Surrogate-model predictions

{"formula": "zinc-blende SiGe", "sg": "F-43m", "case": "Sn-on-Ge substitution next to the Si vacancy, an ordered alloy", "xc": "estimated HSE06", "binding energy (positive if they attract) (Sn_Ge(0) + v_Si(-2) → Sn_Ge–v_Si(-2)) [eV]": 0.75}
{"formula": "2H-WSe2", "sg": "P63/mmc", "case": "Be_W-Si_W complex", "xc": "estimated HSE06", "fixed-charge binding energy for Be_W(-1) + Si_W(-1) → Be_W–Si_W(-2) [eV]": 0.37}
{"formula": "CaF2", "sg": "Fm-3m", "case": "Be in place of one Ca atom paired with a Na_Ca substitution", "xc": "ML-HSE06", "binding energy of the +1 complex [eV]": 0.72}
{"formula": "silicon", "case": "first-neighbour pair formed by a single C atom replacing Si and Si at an interstitial site", "xc": "ML-HSE06", "complex binding energy for total charge +2 [eV]": 0.77}
{"formula": "wurtzite GaN", "sg": "P63mc", "case": "substitutional Mg on the Ga sublattice paired with a missing N atom", "xc": "ML-predicted HSE06", "remark": "shallow levels aren't counted", "+2/0 charge-state transition energy above the VBM [eV]": 0.77}
{"formula": "h-BN", "sg": "P63/mmc", "case": "single P atom replacing B next to an extra Co atom between lattice sites", "xc": "ML-predicted HSE06", "binding energy associated with P_B(+2) + Co_i(+1) → P_B–Co_i(+3) [eV]": -2.06}
{"formula": "sinoite (Si2N2O)", "case": "complex of B in place of one Si atom and a F_i interstitial", "xc": "ML-HSE06", "fixed-charge binding energy for B_Si(0) + F_i(+1) → B_Si–F_i(+1) [eV]": 1.45}
{"formula": "zinc-blende GaAs", "case": "Ni interstitial beside a Sn atom occupying a Ga site", "xc": "ML-predicted HSE06", "equilibrium binding energy at the valence band's top [eV]": -0.26}
{"formula": "tetragonal ZrO2", "case": "N interstitial [-1]", "xc": "ML-r2SCAN", "migration enthalpy [eV]": 1.12}
{"formula": "zinc-blende GaP", "case": "vacancy on the phosphorus site paired with an oxygen interstitial", "xc": "ML-predicted HSE06", "complex binding energy with E_F at the conduction band's bottom [eV]": 1.05}
{"formula": "ZrSiO4", "sg": "I41/amd", "case": "+2 state of interstitially diffusing Ge, zircon-type", "xc": "ML-estimated HSE06", "migration enthalpy [eV]": 0.64}
{"formula": "C-type Y2O3", "case": "nearest-neighbor pair of a tellurium atom occupying an oxygen site and substitutional aluminum on the yttrium sublattice", "xc": "estimated HSE06", "binding energy at E_F = mid-gap [eV]": 1.46}
{"formula": "α-Al2O3", "case": "complex of Cl at an O site and a Ge_Al substitution", "xc": "ML-predicted HSE06", "equilibrium binding energy at the conduction band's bottom [eV]": 1.54}
{"formula": "β-Si3N4", "case": "Sc in place of one Si atom beside Cd on the Si site", "xc": "ML-HSE06", "remark": "shallow levels aren't counted", "-2/-3 level relative to the VBM [eV]": 2.49}
{"formula": "β-Ga2O3", "case": "C on Ga's site next to interstitial Ga", "xc": "surrogate HSE06", "remark": "shallow levels aren't counted", "transition level above valence band (+1/0) [eV]": 3.85}
{"formula": "ZrN", "sg": "Fm-3m", "case": "potassium hopping via vacancies, rock-salt, on N's site, paired with a vacancy of N", "xc": "ML-estimated r2SCAN", "migration barrier [eV]": 3.42}